Values estimated by a neural network (not simulated directly).

Crystal	Space group	Functional	Remark	ω_max(Γ) [cm-1]
KTc2O4F7	#13	ML-r2SCAN+rVV10	without LO-TO splitting	1048
Na2Mg3Al2F14	I213	ML-r2SCAN	without LO-TO splitting	672
Pd5Ag3	#55	ML-r2SCAN	without LO-TO splitting	215
K2Ti(O2)F4·H2O	P21/c	ML-r2SCAN	without LO-TO splitting	3775
Li15Ta2Nb3Se20	#33	ML-r2SCAN+rVV10	without LO-TO splitting	444
BaMgAs4	#6	ML-r2SCAN+rVV10	without LO-TO splitting	299
CoMn2CrF8	#65	ML-r2SCAN+U	without LO-TO splitting	512
CdAu2SiS4	#81	ML-r2SCAN	without LO-TO splitting	518
SrSbNF4	#129	ML-r2SCANh	without LO-TO splitting	810
Ca3SeS2	#71	ML-r2SCAN	without LO-TO splitting	263
NaZnAlN2	#12	ML-r2SCAN	without LO-TO splitting	756
BaCrRuO6	#2	ML-r2SCAN	without LO-TO splitting	815
KLi6IrO6	#166	ML-r2SCAN	without LO-TO splitting	703
Ir2LaGe	#69	ML-r2SCAN	without LO-TO splitting	276
CdZn7Te8	#216	ML-r2SCAN	without LO-TO splitting	189
SrGe7N10	Pc	ML-r2SCAN	without LO-TO splitting	973
SbBr4F	#82	ML-r2SCAN+rVV10	without LO-TO splitting	411
K6Bi2O5	#194	ML-r2SCAN	without LO-TO splitting	617
Li2Y3AmCu2O8	#1	ML-r2SCAN	without LO-TO splitting	655
H20C20Se3SN4	#7	ML-r2SCAN+rVV10	without LO-TO splitting	3407
Zn2Ni3CrO8	I-4	ML-r2SCAN+U	without LO-TO splitting	727
albertiniite (FeSO3·3H2O)	-	ML-r2SCAN+U	without LO-TO splitting	3626
WO(SeO4)2	#14	ML-r2SCAN+rVV10	without LO-TO splitting	1093
SrCaIn4O8	#160	ML-r2SCAN	without LO-TO splitting	614